According to ML-r²SCAN, scandium zirconium selenide (ScZr3Se4) (Pm-3m) has a resistivity at 300 K of 62 μΩ cm.
At the ML-r²SCAN level, a-(SiO2)0.582(Sc2O3)0.255(Y2O3)0.121(Al2O3)0.043 (remark: a learned potential made the glass) shows a predicted gap with tail states of 4.4 eV.
According to ML-r²SCAN, As20 Ge10 Hg3 Zn7 (C2) has a shear modulus of 40 GPa.
At the ML-r²SCAN level, Ge1 La2 N1 Sr1 (P4/mmm) shows a shear modulus of 45 GPa.
At the ML-r2SCAN+rVV10 level, Co12 Ga28 Ni14 Pt3 Sc7 (R-3m) shows a bulk modulus of 154 GPa.
According to ML-r2SCAN+U, lithium manganese cobalt oxide (Li40Mn3CoO24) (I4mm) has a static dielectric constant of 11.
At the ML-HSE level, kesterite Cu2ZnGeTe4 shows a predicted band gap of 0.5 eV.
At the ML-r2SCAN with HSE06's shift level, amorphous Nb56Ta44 oxide (remark: a learned potential made the glass; this method failed a lab check) shows a predicted Tauc gap of 4.3 eV.